These notes report only estimates from a machine-learned model of what the named methods would give, not calculations or measurements. Some random noise has been added.

The impurity-modified work of separation for B-ended W2B(001) (CuAl2 structure) covered first with 8.9 atoms/nm² of C and then with Tl(0001) (remark: not checked against measurements), according to ML-estimated r2SCAN, is 0.67 J/m².
The table lists the ML-estimated r2SCAN relaxed work of separation (impurity left on the energetically preferred surface) for CoAl(110) on γ-LiAlO2-type LiAlO2(100) with Mn at a coverage of 0.17 ML where the two meet (remark: not checked against measurements) as 0.5 J/m².
Turning to the Ga(010)/MgF2(110) (rutile structure) junction incorporating 1.62 ML of Cl (remark: this method failed a lab check: a work of adhesion's change between two substrates), the ML-estimated r2SCAN+rVV10 relaxed work of separation (impurity left on the energetically preferred surface) amounts to 0.4 J/m2.
The relaxed separation energy per unit area for lithium niobate-type LiTaO3(10-10) covered first with 6.4e14 Mg atoms per square centimetre and then with Au(111) (remark: not checked against measurements), according to ML-estimated r2SCAN, is 1.00 J/m².
